Formula, Space group, Functional, Result
Ca2Fe2O5, "R-3m, #166", ML-r2SCAN+U and HSE06, electronic permittivity 4.3
SrCuInP2, C2/m, ML-r2SCAN and r2SCAN+rVV10, electronic permittivity 11
Ca4HfSi2SnSe11, "P2_1/m, #11", ML-r2SCAN and r2SCAN+rVV10, electronic permittivity 6.9
ZnHfF6, P3m1, ML-PBEsol+U, electronic permittivity 2.2
RbYSnCl6, "P312, #149", ML-r2SCAN and r2SCAN+rVV10, electronic permittivity 2.9
Tl2LaAs2S7, "C2/m, #12", ML-HSE06, electronic permittivity 5.9
LaP7, "P2_1/c, #14", ML-r2SCAN, electronic permittivity by r2SCAN 11
SrPdF4, "I4/mcm, #140", ML-r2SCAN, electronic permittivity 2.6
Ba6TeO2S3, C2/m, ML-HSE06, electronic permittivity 4.5
Y2SnGeP4, "I-4, #82", ML-HSE06, electronic permittivity 14
LiScF4, "R3m, #160", ML-r2SCAN, electronic permittivity by r2SCAN 2.2
MgCd3Pb8Si2I16, "P3m1, #156", ML-r2SCAN, electronic permittivity by r2SCAN 6.7
AgMnBO3, "P-6, #174", ML-HSE06, electronic permittivity 3.7
Ca3PrRhO6, "R-3c, #167", ML-HSE06, electronic permittivity 4.3
Co2Si6Sn3O21, "Pnna, #52", ML-r2SCAN+U and HSE06, electronic permittivity 3.0
Cs2ZrTeP2Se5, P21/c, ML-r2SCAN and r2SCAN+rVV10, electronic permittivity 5.8
CaBi6V4O20, P23, ML-r2SCAN, electronic permittivity 4.8
BeAl2SiN4, "I-42m, #121", ML-r2SCAN, electronic permittivity by r2SCAN 4.3
BaNiMo2O8, "R-3, #148", ML-HSE06, electronic permittivity 3.5
Ba7CaPt2O12, "R32, #155", ML-r2SCAN, electronic permittivity 4.5
EuTiSbO6, "P312, #149", ML-r2SCAN, electronic permittivity by r2SCAN 4.6
V2Zn4Hg3Au6O21, "P-1, #2", ML-HSE06, electronic permittivity 4.7
Tl2CaSnTe4, "I-42m, #121", ML-r2SCAN and r2SCAN+rVV10, electronic permittivity 10
Zn3WO6, "P2_1/c, #14", ML-r2SCANh, electronic permittivity 4.7